According to ML-HSE06 with spin–orbit coupling, the AlxGa1−xSb (x = 0.9375)/CdSe interface, (001) orientation, at the in-plane lattice constant of GaSb (remark: this method failed a lab check) has a barrier height for holes going from Al0.9375Ga0.0625Sb to CdSe of 1.17 eV.
At the ML-HSE06 with spin–orbit coupling level, GaP0.25Sb0.75/Hg0.375Zn0.0625Mg0.5625Se on InP(110) (remark: this method failed a lab check) shows a barrier height for holes going from GaP0.25Sb0.75 to Hg0.375Zn0.0625Mg0.5625Se of 1.45 eV.
According to ML-HSE06 with spin–orbit coupling, Zn0.25Mg0.75S/Al0.5Ga0.5As0.6875P0.3125 on In0.125Ga0.875As(001) (remark: this method failed a lab check) has a barrier height for holes going from Zn0.25Mg0.75S to Al0.5Ga0.5As0.6875P0.3125 of -1.96 eV.
At the ML-HSE06 with spin–orbit coupling level, the AlxGa1−xSb (x = 0.6875)/Hg0.0625Zn0.875Cd0.0625Se0.4375Te0.5625 interface, (001) orientation, at the in-plane lattice constant of InP (remark: this method failed a lab check) shows a barrier height for holes going from Al0.6875Ga0.3125Sb to Hg0.0625Zn0.875Cd0.0625Se0.4375Te0.5625 of 0.88 eV.
According to ML-HSE06 with spin–orbit coupling, the Zn0.75Mg0.25S0.125Se0.875/Zn0.5625Mg0.4375S0.125Se0.6875Te0.1875 interface, (001) orientation, at the in-plane lattice constant of Zn0.75Cd0.25Se (remark: this method failed a lab check) has a barrier height for holes going from Zn0.75Mg0.25S0.125Se0.875 to Zn0.5625Mg0.4375S0.125Se0.6875Te0.1875 of -0.26 eV.
According to ML-HSE06 with spin–orbit coupling, the Si1−xGex (x = 0.15625)/Si1−xGex (x = 0.03125) interface, (001) orientation, at the in-plane lattice constant of Ge (remark: this method failed a lab check) has a barrier height for holes going from Si0.84375Ge0.15625 to Si0.96875Ge0.03125 of 0.05 eV.
At the ML-HSE06 with spin–orbit coupling level, the InxGa1−xAs (x = 0.5)/InAs1−xPx (x = 0.75) interface, (110) orientation, at the in-plane lattice constant of InAs (remark: this method failed a lab check) shows a barrier height for holes going from In0.5Ga0.5As to InAs0.25P0.75 of 0.32 eV.
According to ML-HSE06 with spin–orbit coupling, the InxGa1−xAs (x = 0.25)/InxAl1−xP (x = 0.625) interface, (110) orientation, at the in-plane lattice constant of InP (remark: this method failed a lab check) has a barrier height for holes going from In0.25Ga0.75As to In0.625Al0.375P of 0.59 eV.
According to ML-HSE06 with spin–orbit coupling, the Al0.3125Ga0.6875As0.75P0.25/GaAs1−xPx (x = 0.4375) interface, (001) orientation, at the in-plane lattice constant of GaP0.6875Sb0.3125 (remark: this method failed a lab check) has a barrier height for holes going from Al0.3125Ga0.6875As0.75P0.25 to GaAs0.5625P0.4375 of -0.13 eV.
At the ML-HSE06 with spin–orbit coupling level, the InxGa1−xAs (x = 0.25)/GaAs1−xPx (x = 0.4375) interface, (001) orientation, at the in-plane lattice constant of InP (remark: this method failed a lab check) shows a barrier height for holes going from In0.25Ga0.75As to GaAs0.5625P0.4375 of 0.00 eV.
At the ML-HSE06 with spin–orbit coupling level, the MgS1−xSex (x = 0.875)/In0.1875Ga0.8125As0.1875P0.8125 interface, (001) orientation, at the in-plane lattice constant of In0.0625Al0.9375As (remark: this method failed a lab check) shows a barrier height for holes going from MgS0.125Se0.875 to In0.1875Ga0.8125As0.1875P0.8125 of -1.55 eV.
According to ML-HSE06 with spin–orbit coupling, the In0.125Al0.125Ga0.75N/GaN interface, (10−10) orientation, at the in-plane lattice constant of Mg0.3125Zn0.6875O (remark: this method failed a lab check) has a barrier height for holes going from In0.125Al0.125Ga0.75N to GaN of -0.02 eV.
At the ML-HSE06 with spin–orbit coupling level, Hg0.375Zn0.625S0.625Se0.375/GaAs0.75Sb0.25 on ZnS0.3125Te0.6875(110) (remark: this method failed a lab check) shows a barrier height for holes going from Hg0.375Zn0.625S0.625Se0.375 to GaAs0.75Sb0.25 of -1.04 eV.
At the ML-HSE06 with spin–orbit coupling level, the AlAs/AlxGa1−xSb (x = 0.3125) interface, (001) orientation, at the in-plane lattice constant of InP (remark: this method failed a lab check) shows a barrier height for holes going from AlAs to Al0.3125Ga0.6875Sb of -1.16 eV.
At the ML-HSE06 with spin–orbit coupling level, the AlxGa1−xN (x = 0.25)/InxAl1−xN (x = 0.375) interface, (0001) orientation, at the in-plane lattice constant of GaN (remark: this method failed a lab check) shows a barrier height for holes going from Al0.25Ga0.75N to In0.375Al0.625N of -0.25 eV.
According to ML-HSE06 with spin–orbit coupling, the In0.25Al0.6875Ga0.0625N/CdxZn1−xO (x = 0.1875) interface, (0001) orientation, at the in-plane lattice constant of Al0.75Ga0.25N (remark: this method failed a lab check) has a barrier height for holes going from In0.25Al0.6875Ga0.0625N to Cd0.1875Zn0.8125O of -0.38 eV.
According to ML-HSE06 with spin–orbit coupling, the InxAl1−xP (x = 0.5625)/InxAl1−xAs (x = 0.1875) interface, (001) orientation, at the in-plane lattice constant of GaSb (remark: this method failed a lab check) has a barrier height for holes going from In0.5625Al0.4375P to In0.1875Al0.8125As of -0.16 eV.
According to ML-HSE06 with spin–orbit coupling, the AlxGa1−xN (x = 0.5)/In0.0625Al0.6875Ga0.25N interface, (0001) orientation, at the in-plane lattice constant of GaN (remark: this method failed a lab check) has a barrier height for holes going from Al0.5Ga0.5N to In0.0625Al0.6875Ga0.25N of 0.07 eV.
According to ML-HSE06 with spin–orbit coupling, the In0.25Ga0.75As0.75Sb0.25/In0.25Al0.75As0.75Sb0.25 interface, (001) orientation, at the in-plane lattice constant of InP (remark: this method failed a lab check) has a barrier height for holes going from In0.25Ga0.75As0.75Sb0.25 to In0.25Al0.75As0.75Sb0.25 of 0.35 eV.
According to ML-HSE06 with spin–orbit coupling, the InxGa1−xAs (x = 0.875)/AlAs1−xSbx (x = 0.5) interface, (001) orientation, at the in-plane lattice constant of In0.125Al0.875Sb (remark: this method failed a lab check) has a barrier height for holes going from In0.875Ga0.125As to AlAs0.5Sb0.5 of 0.04 eV.
At the ML-HSE06 with spin–orbit coupling level, the InAs1−xPx (x = 0.875)/InxAl1−xAs (x = 0.9375) interface, (110) orientation, at the in-plane lattice constant of InP (remark: this method failed a lab check) shows a barrier height for holes going from InAs0.125P0.875 to In0.9375Al0.0625As of -0.50 eV.
At the ML-HSE06 with spin–orbit coupling level, the GaAs1−xSbx (x = 0.5)/Al0.5Ga0.5As0.625Sb0.375 interface, (001) orientation, at the in-plane lattice constant of InP (remark: this method failed a lab check) shows a barrier height for holes going from GaAs0.5Sb0.5 to Al0.5Ga0.5As0.625Sb0.375 of 0.28 eV.
According to ML-HSE06 with spin–orbit coupling, the InxGa1−xP (x = 0.6875)/InxAl1−xAs (x = 0.25) interface, (001) orientation, at the in-plane lattice constant of InP (remark: this method failed a lab check) has a barrier height for holes going from In0.6875Ga0.3125P to In0.25Al0.75As of -0.01 eV.
According to ML-HSE06 with spin–orbit coupling, Zn0.3125Cd0.6875Se/Al0.25Ga0.75As on InP(001) (remark: this method failed a lab check) has a barrier height for holes going from Zn0.3125Cd0.6875Se to Al0.25Ga0.75As of -0.82 eV.